Estimates from a network trained on simulations for real and hypothetical materials

We ran ML-DFT (r2SCAN) on a-N₀.₆Si₀.₄ (density 2.445 g/cm³) (remark: a learned potential made the glass) and found that its low-frequency dielectric constant is 7.4.
We ran ML-DFT (r2SCAN) on amorphous Si77C18O5 at 2.358 g/cm³ (remark: a learned potential made the glass) and found that its low-frequency dielectric constant is 16.
When a-Te₅₀Ta₃₅Se₁₅ is calculated with ML-DFT (r2SCAN) (remark: a learned potential made the glass), the low-frequency dielectric constant is 19.
When amorphous Na₂O-doped HfO₂ (22 mol% Na₂O) is calculated with ML-DFT (r2SCAN) (remark: a learned potential made the glass), the low-frequency dielectric constant is 15.
We ran ML-DFT (r2SCAN) on a-Al₀.₅₆B₀.₄₄O₁.₅ (remark: a learned potential made the glass) and found that its low-frequency dielectric constant is 6.2.
We ran ML-DFT (r2SCAN) on a-Ta₂O₅-BaO-Nb₂O₅ (23 mol% BaO and 2.7 mol% Nb₂O₅, balance Ta₂O₅) (remark: a learned potential made the glass) and found that its low-frequency dielectric constant is 19.
We ran ML-DFT (r2SCAN) on amorphous Hf59Al36La5 oxide (remark: a learned potential made the glass) and found that its low-frequency dielectric constant is 16.
When a-Te₅₁Sb₂₇B₁₂Ge₁₀ is calculated with ML-DFT (r2SCAN) (remark: a learned potential made the glass), the low-frequency dielectric constant is 31.
When a-WO₃-B₂O₃-P₂O₅ (23.4 mol% B₂O₃ and 14.5 mol% P₂O₅, balance WO₃) is calculated with ML-DFT (r2SCAN) (remark: a learned potential made the glass), the low-frequency dielectric constant is 7.2.
When a-SiO₂-TiO₂-Al₂O₃ (31.3 mol% TiO₂ and 11.7 mol% Al₂O₃, balance SiO₂) is calculated with ML-DFT (r2SCAN) (remark: a learned potential made the glass), the low-frequency dielectric constant is 7.1.
We ran ML-DFT (r2SCAN) on amorphous Ge29Se59Bi12 (remark: a learned potential made the glass) and found that its low-frequency dielectric constant is 13.
We ran ML-DFT (r2SCAN) on a-SiO₂-BaO-B₂O₃ (34.1 mol% BaO and 13.6 mol% B₂O₃, balance SiO₂) (remark: a learned potential made the glass) and found that its low-frequency dielectric constant is 8.